# Machine-learning estimates for materials that may not exist (not first-principles results)

ML-r2SCAN+rVV10 with HSE06 band edges gives monolayer ZrSe2 on Cu3Au(111) (remark: this method failed a lab check) an n-type Schottky barrier of 0.23 eV.

ML-r2SCAN+rVV10 with HSE06 band edges predicts that monolayer MoSSe (Se side down) contacted by hafnium ditelluride (remark: this method failed a lab check) has an n-type Schottky barrier of 1.21 eV.

ML-r2SCAN+rVV10 with HSE06 band edges predicts that monolayer bismuth telluride contacted by niobium nitride (100) (remark: this method failed a lab check) has an n-type Schottky barrier of -0.89 eV.

ML-r2SCAN+rVV10 with HSE06 band edges predicts that monolayer tin selenide contacted by thallium(10-10) (remark: this method failed a lab check) has an n-type Schottky barrier of 0.50 eV.